Machine-learning estimates, not calculations

compound, space group, system, theory, remark, result
monoclinic ZrO2, -, complex of the Nb-on-Zr substitution and substitutional Sb on the Zr site at nearest-neighbour separation, ML-predicted HSE06, shallow levels aren't counted, ε(0/-1) − E_V 3.99 eV
HfZrO4, Pc, "Fe-on-Zr substitution and Fe at a site normally held by Zr side by side, an ordered alloy", ML-estimated HSE06, shallow levels aren't counted, transition level above valence band (0/-1) 1.18 eV
InGaZnO4, P2/m, "Ag_Ga-V_O complex, an ordered alloy", ML-HSE06, shallow levels aren't counted, +1/0 ionization level above the VBM 0.75 eV
wurtzite GaN, -, Br on N's site next to Cu on Ga's site, estimated HSE06, shallow levels aren't counted, transition level above valence band (+1/0) 0.78 eV